ML-r2SCAN+rVV10 predicts that Pnma Sb2S3(100) on I-4 ZnIn2Te4(001), fit 3 (remark: this method failed a lab check) has a W_sep of 0.32 J/m2.
ML-r2SCAN+rVV10 predicts that CaCN2(11-20) grown on LaOF(100) (remark: this method failed a lab check) has a W_sep of 1.32 J/m2.